ML-r²SCAN+rVV10 gives a bilayer of Zn(OH)2 (remark: this method failed a lab check) an ideal work of separation of 0.53 J/m^2.

ML-DFT (r2SCAN) gives the (011) surface of Y3GaSe6 (space group Cmc21) an ionization potential (IP) of 5.6 eV.

ML-hybrid DFT (HSE06) gives a-S-Si (26 at.% Si, balance S) (remark: a learned potential made the glass) an estimated band gap excluding tail states of 3.8 eV.

ML-hybrid DFT (HSE06) predicts that a-S-As-Si (11 at.% As and 9 at.% Si, balance S) (remark: a learned potential made the glass) has an estimated band gap excluding tail states of 3.2 eV.

ML-r²SCAN+rVV10 predicts that orthorhombic YF3 (010)/tetragonal CdZnTe2 (100) [zincblende (110)], fit 3 (remark: this method failed a lab check) has a work of separation W_sep of 0.3 J/m^2.

ML-r²SCAN and r²SCAN+rVV10 predicts that CuF2 (space group P21/c) has a static relative permittivity of 5.8.

ML-r²SCAN+rVV10 with HSE06 band edges gives tetragonal HfSiS (001) on a cubic AlAs (110) substrate (remark: this method failed a lab check) a Schottky barrier height for electrons of 1.0 eV.

ML-hybrid DFT (HSE06) gives the (100) surface of CuP10 (space group P-1) (from the bulk band edges) an ionization potential (IP) of 5.4 eV.

ML-HSE06 with spin–orbit coupling predicts that the interface of CdMgS (Cd content 31.25%) with InAlSb (In content 18.75%) (substrate: GaAs(110)) (remark: this method failed a lab check) has a conduction band discontinuity ΔEc (positive if higher in In0.1875Al0.8125Sb) of -0.2 eV.

ML-hybrid DFT (HSE06) gives the (100) surface of trirutile NiSb2O6 (from the bulk band edges) an ionization potential (IP) of 9.4 eV.

ML-r²SCAN, quasi-harmonic to first order gives Zr8PdRu6Rh (space group Cm) an αV/3 at 300 K (r2SCAN) of 7 ppm/°C.

ML-r²SCAN+rVV10 with HSE06 band edges predicts that In (101) bonded to lithium metasilicate-type Li2SiO3 (100) has a Schottky barrier height for electrons of 3.1 eV.

ML-DFT (r2SCAN) predicts that the (10-10) surface of ZnTe (space group P63mc) has a r2SCAN-calculated hydrogen adsorption energy ΔE_H of 1.5 eV.

ML-r²SCAN+rVV10 predicts that SrAgScTe3 (space group Cmcm) has an electron effective mass m* of 0.7 m0.

ML-r²SCAN+D4 predicts that SrEuH2Br2 (space group P4mm) has an estimated bandgap of 0.8 eV.

ML-DFT (r2SCAN) predicts that the (100) surface of ScTaAl4 (space group F-43m) has a workfunction of 3.9 eV.

an ML model of a dielectric-dependent hybrid with spin–orbit coupling gives the interface of β-(In0.125Ga0.875)2O3 with β-Al1.25In0.25Ga0.5O3 (substrate: β-AlIn0.5Ga0.5O3(001)) (remark: this method failed a lab check) a valence band discontinuity ΔEv (positive if higher in β-In0.25Ga1.75O3) of 0.2 eV.

ML-r²SCAN+rVV10 with HSE06 band edges gives the point defect Sn(Bi) in BiScTe3 (space group R3m) (remark: further charges may be stable) a (0/-1) thermodynamic transition level above the valence band edge of 0.0 eV.

ML-r²SCAN+rVV10 predicts that amorphous hafnium silicon tantalum lithium oxide (Si/(Hf+Si+Ta+Li) = 0.2, Ta/(Hf+Si+Ta+Li) = 0.12, Li/(Hf+Si+Ta+Li) = 0.06) (remark: a learned potential made the glass) has an E of 117 GPa.

ML-DFT (r2SCAN) gives Hf2Ga3B3Mo5Pd2 (space group P63/mmc) an enthalpy of formation of -0.5 eV per atom.

ML-r²SCAN+rVV10 predicts that amorphous silicon lanthanum oxide (La/(Si+La) = 0.41) (remark: a learned potential made the glass) has an E of 74 GPa.

ML-DFT (r2SCAN) predicts that a NiSc gate on a-HfSiO4 (remark: a learned potential made the glass; this method failed a lab check) has a metal gate effective work function of 3.8 eV.

ML-DFT (r2SCAN) predicts that the (01-12) surface of FeHfN2 (space group P3m1) has a workfunction of 3.3 eV.

ML-r²SCAN+rVV10 with HSE06 band edges predicts that Re (0001)/1L-PtSe2 (remark: this method failed a lab check) has a Schottky barrier height for electrons of 1.0 eV.

ML-DFT (r2SCAN) predicts that the (21-30) surface of Th2Co2In (space group P63mc) has a NH3 adsorption energy (r2SCAN) of -0.9 eV.

ML-r²SCAN+rVV10 gives P42/mnm SnO2(110) on Pm-3m NbO(100) (remark: this method failed a lab check) a work of separation W_sep of 3.4 J/m^2.

ML-r²SCAN+rVV10 with HSE06 band edges predicts that I-4 Ni3P(100) on R-3m Bi2Te3(0001) (remark: this method failed a lab check) has a Schottky barrier height for electrons of -0.6 eV.

ML-r²SCAN+rVV10 with HSE06 band edges predicts that Pm-3m TaIr3(110) on P-3m1 BaMg2Sb2(10-11) (remark: this method failed a lab check) has a Schottky barrier height for electrons of 0.4 eV.

ML-RPBE predicts that the (10-14) surface of LaPaC2 (space group R-3m) has a RPBE ΔE_ads(*N) of -1.2 eV.

ML-DFT (PBEsol) predicts that the (001) surface of Mg5Si4 (space group Pnma) has a workfunction of 3.9 eV.

ML-hybrid DFT (HSE06) predicts that the (100) surface of SnSiSe3 (space group Cmc21) (from the bulk band edges) has an ionization potential (IP) of 5.5 eV.

ML-r²SCAN+rVV10 predicts that Pb3Te2Br2 (space group C2/m) has a mh of 0.3 m0.